Properties predicted by machine learning for known or invented materials (not simulated directly)

| Compound | Symmetry | Case | Method | Remark | Result |
|---|---|---|---|---|---|
| P21/m MoTe2(001) on I-42m Cu2CdGeSe4(001) | - | - | ML-r2SCAN+rVV10 with HSE06 band edges | this method failed a lab check | n-SBH 0.40 eV |
| AsZnTi4N3 | No. 156 | (01-12)-oriented surface | ML-r²SCAN | - | surface energy σ 1.25 J/m2 |
| Ca4Cu3Zn | No. 25 | (110)-oriented surface | ML-BEEF-vdW, on RPBE's structures | - | ΔE_ads of N* (DFT, BEEF-vdW) -0.59 eV |
| Ca4Ti2O9 | No. 165 | (0001)-oriented surface | ML-r²SCAN | - | ionization potential (IP) 3.25 eV |